Calculated results with some random noise added

Crystal & Symmetry & Case & Method & Result \\
\hline
β-Ga2O3 & C2/m & Li_{Ga}–Al_{Ga} pair & approximate HSE06 & E_bind for n-type limit, EF = Ec (positive if bound) 0.19 eV \\
4H-SiC & P63mc & V_{Si}-mediated Te_{Si} diffusion, charge state -2 & approximate r²SCAN & migration energy barrier Em parallel to the (0 0 1) plane 4.32 eV \\
polar orthorhombic HfO2 & Pca21 & H_{i}–Sc_{Hf} pair & approximate HSE06 & Ec − ε(+/0) 5.1 eV \\
wurtzite AlN & P63mc & Y_{Al}–Li_{Al} pair & approximate HSE06 & E_bind for Li_{Al}′ + Y_{Al}× → (Li_{Al}-Y_{Al})′ (positive if bound) 0 eV \\
theta-Al2O3 & - & point defect Mg_{Al} & approximate HSE06 & ε(0/-) − Ev 0.88 eV \\
alpha-GaN & - & In_{Ga}–Ca_{Ga} pair & approximate HSE06 & Ec − ε(0/-) 2.58 eV \\
orthorhombic YF3 & Pnma & Mo diffusing interstitially, charge state +2, unpaired electrons: 2 & approximate r²SCAN & migration energy barrier along the [0 1 0] direction 2.14 eV \\
β-Si3N4 & P63/m & Ge diffusing interstitially, charge state 0 & approximate HSE06 & migration energy barrier along the [0 0 1] direction 0.12 eV \\